Estimates, from a fitted model

For each compound: ML-estimated highest zone-center phonon frequency [cm⁻¹]; ML-estimated bulk modulus [gigapascals]
CdAs2Se4 270 27.4
InSb0.2P0.8 320 63
Rb2PdBr4 240 12.1
YV0.02Fe0.98O3 650 184
Li1.36Ni0.474Pt0.316N 770 83
Zn0.99Mg0.01CO3 1400 126
Mg2Sn0.85Hf0.15S4 400 56
Cu3VSe2Zn2 290 79
CsFeO2 710 59
SmGaN2 670 156
Li2CS3 1200 17.8
MnCs2O2 510 32.4
Li3SbS4 (P-421c) 440 29.2
CaIr0.9Pt0.1O3 680 175
Li2Pd(BrO3)6 890 24.2
Fe2SeO4 840 88
Cu0.46Zn0.54SeO3 870 42.7
Sc2.7Zr0.3SnB 530 96
La0.3Ho0.7H3 (Fm-3m) 1600 78
NaGdTe2 160 30.4
CaLaGaSe4 (I4/mmm) 280 42.8
Ca6Ge2NCl 410 51
GaMgO3 700 187
TaNb3N4 630 326